La₃₁Hf (space group P4/nmm, no. 129)
functional: ML-DFT-PBEsol
resistivity at 300 K: 121 μΩ cm

Bi₂Ga₄O₉ (space group P1̄, no. 2)
functional: ML-DFT-HSE06
estimated band gap: 4.26 eV

Si₀.₄₇Al₀.₄₄Sr₀.₀₉Ox glass
functional: an ML model of a learned potential
density: 2.66 g/cm³

body-centered cubic V, dilute solid solution of platinum
functional: ML-DFT-r2SCAN
heat of solution from its element: -2.25 eV

GaAsP (P content 50%)–In₀.₂₅Al₀.₇₅As₀.₇₅Sb₀.₂₅ heterointerface, pseudomorphic on ZnSe(001)
functional: ML-HSE06 + spin-orbit coupling
remark: this method failed a lab check
hole barrier from the first layer into the second: -0.32 eV

K₆OI₄ (space group R3̄c, no. 167), O vacancy
functional: ML-r²SCAN with HSE06 band edges
remark: further charges may be stable
transition level above valence band (+1/0): 2.57 eV

Si₀.₄₅Zr₀.₃₆La₀.₁₉Ox glass
functional: ML-r²SCAN+rVV10
remark: a learned potential made the glass
formation energy: -3.38 eV/atom

ordered Li₂Zn₁.₅Cd₁.₅CuAg₂F₁₂ (space group I4/mmm, no. 139)
functional: ML-DFT-r2SCAN
energy of formation: -2.24 eV per atom

Al4Tl2CrAs7O25 (space group C2/c)
functional: ML-DFT-HSE06
estimated band gap: 4.61 eV

Ir(111)–NiSi(011) interface
functional: ML-r²SCAN+rVV10
remark: this method failed a lab check
work of separation: 4.06 J/m²

Cu₃NbSe₄(110) (P4̄3m) grown on Lu₂Ti₂O₇(100) (Fd3̄m)
functional: ML-r²SCAN+rVV10 with HSE06 band edges
valence offset (film less substrate): 2.33 eV

Sr₆BeZnSe₈ (space group P4̄3m, no. 215), at T = 300 K
functional: ML-r²SCAN+rVV10
isotopically pure lattice thermal conductivity: 1.56 W/(m K)

SrZr₀.₂₅Ge₀.₇₅O₃–KTaO₃ heterointerface, pseudomorphic on BaSn₀.₅Ti₀.₅O₃(001)
functional: an ML model of a dielectric-dependent hybrid + spin-orbit coupling
remark: this method failed a lab check
electron barrier from the first layer into the second: -0.73 eV

ordered PdPt₄Se₁.₂₅S₃.₇₅ (space group C2/m, no. 12), Ag interstitial, at the allowed chemical potentials that minimize its formation energy
functional: ML-r²SCAN with HSE06 band edges
remark: further charges may be stable
formation energy with Fermi level in mid gap: 1.23 eV

amorphous Sb59In38Zn3 oxide
functional: ML-r²SCAN+rVV10
remark: a learned potential made the glass
Young's modulus: 100 GPa

LaHf3V4 (space group P63/mmc)
functional: ML-r²SCAN, quasi-harmonic to first order
mean linear thermal expansion at 300 K by r2SCAN: 8.7 10⁻⁶/K

CuAlGeSe₄ (space group I4̄, no. 82)
functional: ML-DFT-HSE06
estimated band gap: 2.04 eV

SnMgS₂ (space group Pnma, no. 62)
functional: ML-r²SCAN+rVV10, averaged at 300 K
mean hole mass: 0.85 mₑ

NaDyO₂ (space group R3̄m, no. 166)
functional: ML-DFT-r2SCAN
static permittivity: 14.0

amorphous SiO₂/HfO₂ with a mixed-oxide dipole layer (75% Al, 25% La)
functional: ML-DFT-r2SCAN
remark: a learned potential made the glass; this method failed a lab check; the HfO2 is largely crystalline
threshold shift: -0.162 V

Mn₅In₄Zr(110) (space group P4/mmm, no. 123)
functional: ML-DFT-r2SCAN
work function: 4.16 eV

Y₃Co₂Si₃ (space group Cmcm, no. 63)
functional: ML-r²SCAN, quasi-harmonic to first order
mean linear thermal expansion at 300 K by r2SCAN: 10.1 10⁻⁶/K

Na₄AlO₄ (space group C2/m, no. 12)
functional: ML-DFT-r2SCAN
hole mass: 8.1 m_e

BeGe(GaO3)2 (space group R-3)
functional: ML-DFT-r2SCAN
remark: without LO-TO splitting
top optical phonon: 822 cm⁻¹